compound; functional; work of separation without relaxation [J/m²]
indium(001)/MoSSe monolayer (S side down); ML-r2SCAN+rVV10; 0.45
nickel ditelluride/hafnium disulfide monolayer; ML-r2SCAN+rVV10; 0.28
bismuth(01-12)/antimony telluride monolayer; ML-r2SCAN+rVV10; 0.36
monolayer SnSe on Re(10-10); ML-r2SCAN+rVV10; 3.33
1T-TaSe2/zirconium triselenide monolayer; ML-r2SCAN+rVV10; 0.30
monolayer PdSe2 on TaN(110); ML-r2SCAN+rVV10; 4.66
monolayer MoSSe (Se side down) on Mo(110); ML-r2SCAN+rVV10; 1.60
monolayer h-BN on Pd(110); ML-r2SCAN+rVV10; 0.74